Estimates for ideal, clean interfaces

P4/mmm PdHg(101) on P21/m PbTi3O7(001) by surrogate r2SCAN+rVV10 (remark: this method failed a lab check: work of separation) → separation work 0.68 J m⁻²
CrB-type TaB(010) on top of marcasite-type CuSe₂(101) by surrogate r2SCAN+rVV10 → separation work 4.67 J m⁻²
hexagonal PdTe(101̄0) on top of orthorhombic Cu₂GeTe₃(010) by surrogate r2SCAN+rVV10 → separation work 0.91 J m⁻²
orthorhombic Ag₃Sn(021) on top of bcc Mo(110) by surrogate r2SCAN+rVV10 → separation work 2.99 J m⁻²
cubic FeNi₃(110) on top of α-CdP₂(010) by surrogate r2SCAN+rVV10 (remark: this method failed a lab check: work of separation) → separation work 2.34 J m⁻²
rhombohedral MnTiO₃(101̄4) on top of ferroelectric orthorhombic HfO₂(100) by surrogate r2SCAN+rVV10 → separation work 1.85 J m⁻²
Fd-3m PrPt2(111) on Fm-3m Cu(100) by surrogate r2SCAN+rVV10 → separation work 2.88 J m⁻²
fcc Rh(111) on top of cubic LaNi₂(110) by surrogate r2SCAN+rVV10 → separation work 4.1 J m⁻²
tetragonal SrS₂(001) on top of rock-salt LiF(100) by surrogate r2SCAN+rVV10 → separation work 0.22 J m⁻²
fcc Rh(100) on top of tetragonal TiSb₂(101) by surrogate r2SCAN+rVV10 → separation work 4.07 J m⁻²
bcc Li(100) on top of tetragonal SrMoO₄(001) by surrogate r2SCAN+rVV10 (remark: this method failed a lab check: work of separation) → separation work 0.93 J m⁻²
Td-WTe₂(001) on top of hexagonal Ba₄Ta₂O₉(0001) by surrogate r2SCAN+rVV10 (remark: this method failed a lab check: work of separation) → separation work 0.35 J m⁻²
Im-3m Cs(110) on Fd-3m TiW(100) [bcc (100)] by surrogate r2SCAN+rVV10 → separation work 0.68 J m⁻²
P63/mmc Be(10-10) on I-4 BPO4(100) by surrogate r2SCAN+rVV10 (remark: this method failed a lab check: work of separation) → separation work 0.69 J m⁻²
tetragonal TaP(001) on top of hexagonal ScAl₃C₃(0001) by surrogate r2SCAN+rVV10 (remark: this method failed a lab check: work of separation) → separation work 2.78 J m⁻²
L12 NbRh₃(100) on top of hexagonal ZrB₂(0001) by surrogate r2SCAN+rVV10 → separation work 5.84 J m⁻²
F-43m ZnS(100) on P21/m ZrSe3(101) by surrogate r2SCAN+rVV10 → separation work 0.59 J m⁻²
rhombohedral MgTiO₃(0001) on top of zinc-blende ZnTe(111)B by surrogate r2SCAN+rVV10 → separation work 0.89 J m⁻²
monoclinic Pt₃Si(101̄) on top of tetragonal BaTiO₃(110) by surrogate r2SCAN+rVV10 (remark: this method failed a lab check: work of separation) → separation work 1.49 J m⁻²
orthorhombic CaMnO₃(010) on top of rhombohedral Ga₂O₃(011̄2) by surrogate r2SCAN+rVV10 → separation work 2.86 J m⁻²
Heusler Co₂MnGe(110) on top of rhombohedral CsICl₂(011̄2) by surrogate r2SCAN+rVV10 (remark: this method failed a lab check: work of separation) → separation work 1.18 J m⁻²
hexagonal PtSn(101̄0) on top of PuBr3-type DyCl₃(010) by surrogate r2SCAN+rVV10 (remark: this method failed a lab check: work of separation) → separation work 0.34 J m⁻²
cubic Nb₃Sn(110) on top of TiSi₂(021) [Cmcm] by surrogate r2SCAN+rVV10 → separation work 4.36 J m⁻²
Pm-3m PrHg(111) on Fm-3m HfN(100) by surrogate r2SCAN+rVV10 → separation work 1.64 J m⁻²